Estimated by a model fitted to DFT

Formula  Symmetry  System  Functional  Remark  Result
β-Si3N4  -  nearest-neighbour pair of Be at an interstitial site and an interstitial Be atom  ML-estimated HSE06  -  binding energy (positive if they attract) (Be_i(0) + Be_i(0) → Be_i–Be_i(0)) 1.32 eV
anatase TiO2  -  Ga_Ti-Sc_Ti pair  estimated HSE06  shallow levels aren't counted  transition level above valence band (0/-2) 1.11 eV
corundum (Al2O3)  -  extra Mn atom between lattice sites with S at a site normally held by O as its nearest neighbour  ML-predicted HSE06  -  defect-pair binding energy for S_O(0) + Mn_i(+2) → S_O–Mn_i(+2) 0.45 eV
cubic BN  -  nearest-neighbour configuration of the Si_N substitutional defect and substitutional La on the B site  estimated HSE06  -  energy gain upon La_B(0) + Si_N(+1) → La_B–Si_N(+1) 1.47 eV
quartz-type GeO2  -  Be on Ge's site next to P on O's site  surrogate HSE06  shallow levels aren't counted  transition level below conduction band (+2/+1) 3.41 eV
ZB InP  -  Co_i defect directly beside Mo on the In sublattice  surrogate HSE06  -  binding energy of the complex formed via Mo_In(+2) + Co_i(+1) → Mo_In–Co_i(+3) -0.55 eV
2H-WSe2  -  nearest-neighbour pair of one Lu atom in place of a host W atom and the Sr-on-W substitution  surrogate HSE06  -  binding energy (positive if they attract) (Lu_W(0) + Sr_W(+1) → Lu_W–Sr_W(+1)) 1.46 eV
HfO2  Pca21  P_O-Ti_Hf pair  ML-predicted HSE06  -  complex binding energy for total charge -3 -0.07 eV
4H-SiC  P63mc  nearest-neighbour configuration of an interstitial Fe atom and P at a site normally held by C  ML-HSE06  -  binding energy (positive if they attract) (P_C(+1) + Fe_i(+1) → P_C–Fe_i(+2)) -0.51 eV
bixbyite In2O3  -  nearest-neighbor pair of N replacing an O atom and Li substituting for In  ML-predicted HSE06  -  binding energy (positive if they attract) (Li_In(-2) + N_O(+2) → Li_In–N_O(0)) 2.61 eV
zinc-blende GaAs  F-43m  Nb_Ga substitutional defect with the Al_Ga substitutional defect as its nearest neighbour  surrogate HSE06  shallow levels aren't counted  E(+1/0) − E_VBM 0.7 eV
crystalline InGaZnO4, with Ga and Zn ordered in rows  -  P on O's site next to interstitial In  ML-predicted HSE06  -  binding energy (positive if they attract) (P_O(-1) + In_i(+3) → P_O–In_i(+2)) 2.14 eV